A machine-learned model estimated all of the following values to approximate the stated functional; they are not calculations or measurements. Some random noise has been added.

ML-HSE06 | a vacancy with two Si on neighbouring lattice sites in diamond-cubic Ge after capturing an interstitial C atom (remark: all defects neutral) | interstitial trapping energy | 5.29 eV
The short answer is that the ML-HSE06 incremental binding energy (separate cluster and interstitial minus the combined complex, all neutral) for diamond-cubic germanium (Fd3̄m) containing vanadium at an interstitial site attached to a monovacancy with three Bi substituted in its first shell is about 1.4 eV.
Evaluating the attachment energy (one extra neutral interstitial joining a neutral cluster, positive if bound) for the complex formed when the Fe interstitial joins the dopant-decorated vacancy Be2V in Ge (germanium) with ML-HSE06 gives 2.80 eV.
Checked the ML-HSE06 binding energy (positive if they attract) (between neutral defects) for Ba$_\text{Ge}$-Ta$_\text{i}$ in germanium and got about 2.3 eV.
Applied to a vacancy decorated with two S on adjacent substitutional sites in α-germanium with the Mn_i defect attached (remark: all defects neutral), ML-HSE06 gives the interstitial-to-cluster binding energy as 3.2 eV.
The ML-HSE06 functional places the complex binding energy for neutral defects (isolated defects minus complex) for a pair made of sulfur at an interstitial site and a carbon-for-germanium substitution in zinc-blende SiGe (F-43m, cubic, an ordered alloy) at 1.0 eV.
Evaluating the binding energy (positive means attraction) for neutral defects for the (N<sub>i</sub> + H<sub>Ge</sub>) complex in diamond-cubic germanium with ML-HSE06 gives about 2.4 eV.
Property: incremental binding energy (separate cluster and interstitial minus the combined complex, all neutral); system: an interstitial H atom attached to the Be3V complex in diamond-cubic Ge (Fd$\bar{3}$m); ML-HSE06 value: 2.5 eV.
When an Y–W defect pair (Y$_{\mathrm{Si}}$–W$_{\mathrm{Si}}$) in silicon-I is treated with ML-HSE06, the binding energy E$_b$ (neutral pair from neutral constituents, positive = bound) is 2.8 eV.
For the Al_Si–Li_i center in zinc-blende Si0.5Ge0.5 (alloy in an ordered configuration), ML-HSE06 gives the complex binding energy (energy cost of separating the pair) for neutral pair from neutral constituents as 1.36 eV.
For a system consisting of a cluster of two Ge and one Se substituted next to a vacancy in diamond cubic Si (Fd-3m), the ML-HSE06 total complex binding energy (summed formation energies of the neutral constituents minus that of the neutral cluster) is about 3.7 eV.
For a pair made of germanium-site beryllium and interstitial zinc in zinc-blende SiGe (ordered alloy phase), ML-HSE06 gives the binding energy of the complex (neutral defects, > 0 is attractive) as 2.51 eV.
ML-HSE06 binding energy of the complex for neutral defects (isolated defects minus complex) for a defect pair of Si-site Se and Ge-site Ta in zinc-blende SiGe (ordered arrangement of the alloy atoms): about 1.5 eV.
What does ML-HSE06 give for the binding energy for neutral pair from neutral constituents (positive = bound) of P on Ge's site next to Sc on Si's site in zinc-blende SiGe (F-43m, an ordered alloy)? about 2.2 eV.
Q: What is the ML-HSE06 pair binding energy (> 0 is attractive) for neutral pair from neutral constituents for the Au_Ge–V_Ge complex in zinc-blende SiGe (#216, chemically ordered alloy)? A: 1.0 eV.
Checked the ML-HSE06 total binding energy (energy released on assembling the neutral cluster from isolated neutral defects) for a vacant site bordered by three Al and one S in substitutional positions in diamond cubic Si (Fd-3m) and got about 6.23 eV.
